Predictions of a model fitted to DFT for real and hypothetical materials (not calculations)

1. Mn16Ni47P(1 1 0) surface (space group I4/mmm): an ML model of the study of adsorption in HSE06+D4 (starting from r2SCAN's structures) energy change on hydrogen adsorption using the HSE06 hybrid functional with Grimme's D4 dispersion -0.90 eV